compound & theory & remark & modulus of elasticity [GPa] \\
\hline
non-crystalline Hf$_{0.81}$Zr$_{0.11}$Si$_{0.08}$O$_{1.505}$N$_{0.33}$ & ML-r²SCAN+rVV10 & a learned potential made the glass & 151 \\
non-crystalline 79HfO$_2$·9ZrO$_2$·6SiO$_2$·6TiO$_2$ & ML-r²SCAN+rVV10 & a learned potential made the glass & 142 \\
a-Ti$_{41}$Al$_{32}$Ta$_{27}$ (2.682 g/cm3) & ML-r²SCAN+rVV10 & a learned potential made the glass & 153 \\
non-crystalline 87TeO$_2$·13PbO & ML-r²SCAN+rVV10 & a learned potential made the glass & 40 \\
non-crystalline 62.3Ta$_2$O$_5$·13.2La$_2$O$_3$·24.6HfO$_2$ & ML-r²SCAN+rVV10 & a learned potential made the glass & 94 \\
non-crystalline 58.3ZnO·37.5HfO$_2$·4.2In$_2$O$_3$ & ML-r²SCAN+rVV10 & a learned potential made the glass & 112 \\
non-crystalline Al$_{77}$H$_{23}$ (2.364 g/cm3) & ML-r²SCAN+rVV10 & a learned potential made the glass & 106 \\
non-crystalline Ta$_{59}$Si$_{17}$H$_{24}$ (2.129 g/cm3) & ML-r²SCAN+rVV10 & a learned potential made the glass & 183 \\
non-crystalline Si$_{27}$C$_{54}$H$_{19}$ (2.543 g/cm3) & ML-r²SCAN+rVV10 & a learned potential made the glass & 229 \\
non-crystalline 48.9SnO$_2$·26.1SiO$_2$·8.7In$_2$O$_3$·16.3ZnO & ML-r²SCAN+rVV10 & a learned potential made the glass & 103 \\
non-crystalline Si$_{79}$N$_7$H$_{14}$ (2.346 g/cm3) & ML-r²SCAN+rVV10 & a learned potential made the glass & 109 \\
amorphous Al62Lu24Si14 oxide & ML-r²SCAN+rVV10 & a learned potential made the glass & 123 \\